Surrogate-model predictions

When Cu$_{3}$Sn (021) covered by aluminum (110) is calculated with ML-predicted r2SCAN+rVV10, the ideal work of separation is 1.98 J m⁻².